# A fitted model's guesses for possibly hypothetical materials (not calculations)

formula & symmetry & functional & speed of sound (transverse waves) [km/s] \\
\hline
NiRhTi$_{2}$ & P4/mmm, tetragonal & ML-r2SCAN meta-GGA & 2.6 \\
C$_{2}$CoLaRh & I-4m2, tetragonal & ML-r2SCAN meta-GGA & 2.9 \\
NNb$_{2}$Zn & R-3m, rhombohedral & ML-r2SCAN meta-GGA & 3.1 \\
CuMg$_{5}$Ru$_{4}$ & P4/mmm, tetragonal & ML-r2SCAN meta-GGA & 3.0 \\
In$_{8}$IrNb$_{5}$Sc$_{3}$ & P4/mmm, tetragonal & ML-r2SCAN meta-GGA & 2.5 \\
AlCo$_{4}$Mn$_{2}$P & R-3m, rhombohedral & ML-r2SCAN meta-GGA & 4.0 \\
germanium(II) fluoride & Pnma, orthorhombic & ML-r2SCAN+rVV10 & 1.8 \\
Bi$_{2}$Se$_{6}$Tl$_{3}$Y & C2/m, monoclinic & ML-r2SCAN+rVV10 & 1.7 \\